| Formula | Space group | Method | Remark | Result |
|---|---|---|---|---|
| CdTa2O6 | P-1 | ML-r2SCAN | - | mean κ_lat at 300 K with no phonon–isotope scattering (r2SCAN phonon BTE) 4.1 W m-1 K-1 |
| HfO2/crystalline Zr3Ta interface | - | ML-r2SCAN | a learned potential made the glass; this method failed a lab check | EWF 3.60 eV |
| francium sodium fluoride FrNaF2 | P4/nmm | ML-HSE06 | - | predicted band gap E_g 6.94 eV |
| Fr2PoCl6 | Fm-3m | ML-r2SCAN | - | modulus of elasticity in shear 6.7 GPa |